Estimates, from a fitted model

# ML-estimated formation enthalpy [eV per atom]; ML-estimated Debye temperature Θ_D [kelvin]
Yb2C3N6, -0.79 370
CaGdBr5, -2.20 160
Cs3Na(CrO4)2, -2.10 230
Sb0.94Bi0.06I3, -0.28 110
BaMnH9, -0.18 350
rhombohedral Y2Mg17 [R-3m], -0.08 390
Rb2HfI6, -1.41 110
Ce2(WS4)3, -1.08 220
K3AlO3, -2.32 350
TmH3, -0.63 430
tetragonal AsRu2 [P4/nmm], -0.17 340
Cs4Cd3I3Cl7, -1.66 150
NaHoI4, -1.53 120
Tl2KErO6, -1.77 300
SmOF, -4.18 390
NdLuO3, -3.83 400
LaYSb2, -1.31 250
FeOs3, 0.04 440
Yb0.08CuAs0.92H4O5.5, -1.19 390
Cl4KSb, -1.40 160
Cs2LiGdCl6, -2.48 190
Li4TiO4, -2.65 690
YNb3O9, -3.12 500
CuI2, -0.23 130